Formula & Space group & Case & Functional & Ionization energy [eV] \\
\hline
MgS(311) slab & Fm$\bar{3}$m, No. 225 & from the bulk band edges & ML-r²SCAN & 5.82 \\
V$_2$Nb$_2$SrO$_{11}$(010) slab & Pmn2$_1$, No. 31 & from the bulk band edges & ML-r²SCAN & 8.09 \\